## Al (P63/mmc), dilute Mn solute
ML-r2SCAN results
enthalpy of solution from the pure element: -0.52 eV

## hexagonal rhenium (P6₃/mmc), Mn in dilute solid solution
ML-r2SCAN results
enthalpy of solution from the pure element: 0.22 eV

## rhombohedral elemental bismuth (R3̄m), Ga in dilute solid solution
ML-r2SCAN+rVV10 results
enthalpy of solution from the pure element: 0.59 eV

## fcc elemental tin, Ge in dilute solid solution
ML-r2SCAN results
enthalpy of solution from the pure element: 0.51 eV